formula	symmetry	system	method	remark	result
WFeCl5 (2L)	-	-	ML-r2SCAN+rVV10	this method failed a lab check	work of separation 0.214 J m-2
BaSiF6	R-3m, rhombohedral	substitutional Cr impurity at the Si site (Cr_Si)	ML-DD-RSH-CAM	further charges may be stable	ε(0/-) − Ev 4.57 eV
a-Si0.66Y0.25Al0.09OxNy (N/(N+O) = 0.5)	-	-	ML-r2SCAN+rVV10	a learned potential made the glass	Young's modulus of elasticity 144 GPa
a-Si0.65Ba0.26Al0.09OxNy (N/(N+O) = 0.82)	-	-	ML-r2SCAN	a learned potential made the glass	static dielectric constant 11.1
BeS	F-43m, cubic	-	ML-r2SCAN, quasi-harmonic to first order	-	r2SCAN-calculated average linear thermal expansivity at room temperature 6.6 ×10⁻⁶ K⁻¹
TiGa3/O-terminated diamond (111) contact	-	-	ML-r2SCAN with HSE06 band edges	this method failed a lab check	n-SBH 3.36 eV
Rh2P (100) contact on ZnAl2Te4 (100)	-	-	ML-r2SCAN+rVV10 with HSE06 band edges	this method failed a lab check	n-SBH 1.61 eV
CaZn8(1 1 6)	I4/mmm, tetragonal	-	ML-RPBE	-	workfunction 3.56 eV